Cu6NbVTe8 in P-42m, Ni on Cu's site by ML-r²SCAN+rVV10 with HSE06 band edges (remark: further charges may be stable) => (0/-) CTL below the CBM 0.4 eV
Na₂RbBO₃ in Pmmn, no. 59, Si dopant on a B site by ML-HSE06 (remark: further charges may be stable) => (0/-) CTL below the CBM 0.8 eV
La2Sn3Se8O19 in Cmce, Cl on O's site by ML-HSE06 (remark: further charges may be stable) => (0/-) CTL below the CBM 1.7 eV
α-PbO2-type magnesium fluoride, Cu dopant on a F site by ML-HSE06 (remark: further charges may be stable) => (0/-) CTL below the CBM 2.3 eV